Estimated by a model fitted to DFT

| Formula | Functional | Remark | Work of separation [J/m²] |
|---|---|---|---|
| P42/mnm MoO2(100) on P212121 GeF2(100) | surrogate r2SCAN+rVV10 | this method failed a lab check: work of separation | 0.4 |
| trigonal CaMg₂Bi₂(0001) with a cubic NiMnSb(100) overlayer | surrogate r2SCAN+rVV10 | this method failed a lab check: work of separation | 1.7 |
| cubic praseodymium hexaboride (111) with a hexagonal niobium diselenide (0001) overlayer | surrogate r2SCAN+rVV10 | - | 0.8 |
| cubic Sc₃InN(111) with a tetragonal tin(110) overlayer | surrogate r2SCAN+rVV10 | - | 2.3 |
| I-43m Ca4Al6O13(100) on F-43m GaN(100) | surrogate r2SCAN+rVV10 | - | 2.3 |
| tetragonal silver aluminum selenide (101) with a cubic HfRu(110) overlayer | surrogate r2SCAN+rVV10 | this method failed a lab check: work of separation | 2 |
| orthorhombic potassium triselenide (010) with a marcasite-type nickel diantimonide (010) overlayer | surrogate r2SCAN+rVV10 | this method failed a lab check: work of separation | 0.5 |
| tetragonal CuAu(101) with a hexagonal zirconium(0001) overlayer | surrogate r2SCAN+rVV10 | - | 3.7 |